Surrogate-model predictions

ML-HSE06 gives W on Hf's site next to interstitial K in monoclinic HfO2 a binding energy (positive if they attract) (between neutral defects) of 1.23 eV.
ML-predicted HSE06 gives the Al_Si-Sn_C complex in 4H-SiC a binding energy (positive if they attract) (between neutral defects) of 1.33 eV.
surrogate HSE06 predicts that the Be_Ga-Te_N complex in wurtzite GaN has a binding energy (positive if they attract) (Be_Ga(0) + Te_N(+1) → Be_Ga–Te_N(+1)) of 1.95 eV.